Learned estimates of DFT results for possibly hypothetical materials (not simulated directly)

[ML-r2SCAN+rVV10 with HSE06 band edges] film of LaGaO₃ (100) on Te (101̄0): valence-band edge of LaGaO₃ above that of Te = -2.79 eV
[ML-r2SCAN with HSE06 band edges] orthorhombic Cd₄OS₃ [Pmn2₁], substitutional F on the S site (remark: further charges may be stable): charge-state transition level (0/+) referenced to the VBM = 1.73 eV
[ML-r2SCAN+U] rhombohedral AlNiO₆Sr₃ [R3̄c], neutral Ni-site vacancy, Ni-rich: formation enthalpy = 4.25 eV
[ML-HSE06 hybrid DFT] Rb2PdMoO4 [P1]: estimated Eg = 2.77 eV
[ML-r2SCAN meta-GGA] amorphous aluminum magnesium oxynitride (Al₀.₆₅Mg₀.₃₅O₀.₉₄₇N₀.₂₅₂) (remark: a learned potential made the glass): total dielectric constant (electronic + ionic) = 9.3
[ML-r2SCAN meta-GGA] Bi2O2(SO4) [Ccce], at 300 K: κ_lat without phonon-isotope scattering = 1.41 W/m·K
[ML-r2SCAN+rVV10] Cd (0001)/rock salt-type BaO (001) stack (remark: this method failed a lab check): work of interfacial separation per unit area = 0.65 J/m²
[ML-r2SCAN meta-GGA] monoclinic IrMn₃Y (011) surface [Pm]: E_vac − EF = 3.24 eV
[ML-r2SCAN meta-GGA] ZrCu₅ on an O-terminated diamond (111) substrate: interface energy = -4.40 J/m²
[ML-r2SCAN meta-GGA] amorphous Zr51Al26Ni23 (remark: a learned potential made the glass): density = 6.12 g/cm³
[ML-r2SCAN meta-GGA] Sc₂Pt on a 3C-SiC (001) substrate: interface energy = 1.33 J/m²
[ML-r2SCAN meta-GGA] amorphous Al₀.₄₁Si₀.₃Zr₀.₁₉B₀.₁O₁.₇₅ (remark: a learned potential made the glass): total dielectric constant (electronic + ionic) = 8.1
[ML-r2SCAN meta-GGA] orthorhombic Au₃Cu₂Hf₃Tl [Amm2], neutral Au-site vacancy, Au-rich: formation enthalpy = 1.94 eV
[ML-HSE06 hybrid DFT] orthorhombic Lu₂Ni₂O₇ [Imma]: high-frequency dielectric constant = 8.2
[ML-r2SCAN+rVV10] trigonal Cd₃MgTe₄ (202̄1) surface [P3m1]: ionization potential = 5.65 eV
[ML-r2SCAN meta-GGA] Fe₀.₇₇Zr₀.₁₇B₀.₀₆ glass (remark: a learned potential made the glass; the modulus is about 15% above a fully relaxed glass's): elastic modulus = 123 GPa